Estimates, from a fitted model

For each compound: ML-estimated Debye temperature θ_D [K]; ML-estimated bulk modulus [gigapascals]
PrFeSbO<sub>0.91</sub>Br<sub>0.09</sub> | 275 79
Cs<sub>3</sub>B<sub>2</sub>F<sub>9</sub> | 162 14
NiNb<sub>3</sub>Se<sub>6</sub> | 263 79
ZrRuP<sub>0.96</sub>Hg<sub>0.04</sub> (#189) | 351 200
Sn<sub>0.8</sub>Mg<sub>0.2</sub> | 193 46
EuSn<sub>2</sub>Rh<sub>2</sub> | 208 90
Nd<sub>3</sub>SbO<sub>7</sub> (#20) | 439 140
Ba<sub>0.96</sub>Sr<sub>0.04</sub>RuO<sub>3</sub> | 353 130